ML-r2SCAN+rVV10 predicts that BiCaCuS<sub>2</sub>Te [Cmcm, #63] has a hole effective mass of 0.74 mₑ.

ML-r2SCAN+U predicts that CoCrO<sub>8</sub>P<sub>2</sub> [P2<sub>1</sub>/m, #11] has a hole effective mass of 5.6 mₑ.

ML-r2SCAN meta-GGA predicts that BeDy<sub>4</sub>Hf<sub>2</sub>MgS<sub>12</sub> [P-1, #2] has a hole effective mass of 1.00 mₑ.

ML-r2SCAN meta-GGA gives Al<sub>14</sub>Ca<sub>3</sub>O<sub>24</sub> [Cm, #8] a hole effective mass of 6.5 mₑ.

ML-r2SCAN+U gives O<sub>8</sub>V<sub>3</sub>Zr [Cc, #9] a hole effective mass of 6.4 mₑ.

ML-r2SCAN+U predicts that As<sub>6</sub>O<sub>24</sub>PtTa<sub>3</sub> [P1, #1] has a hole effective mass of 20.1 mₑ.

ML-r2SCAN meta-GGA predicts that Cu<sub>4</sub>InO<sub>8</sub>Sr [P-1, #2] has a hole effective mass of 5.9 mₑ.

ML-r2SCAN, averaged at 300 K, over all directions predicts that Ba<sub>35</sub>O<sub>36</sub>S<sub>2</sub>Zn<sub>3</sub> [Cmc2<sub>1</sub>, #36] has a mean hole effective mass m<sub>h</sub>* of 3.4 mₑ.

ML-r2SCAN+U+rVV10 gives Br<sub>6</sub>CeK<sub>3</sub> [P2<sub>1</sub>/c, #14] a hole effective mass of 45 mₑ.

ML-r2SCAN+rVV10 predicts that F<sub>6</sub>H<sub>3</sub>O<sub>4</sub>SSb [P-1, #2] has a hole effective mass of 24.6 mₑ.

ML-r2SCAN+rVV10 predicts that As<sub>3</sub>BiSr<sub>3</sub> [P2<sub>1</sub>3, #198] has a hole effective mass of 0.96 mₑ.

ML-r2SCAN meta-GGA predicts that AlAs<sub>2</sub>Li<sub>3</sub>Mo<sub>2</sub>O<sub>14</sub> [P-1, #2] has a hole effective mass of 5.7 mₑ.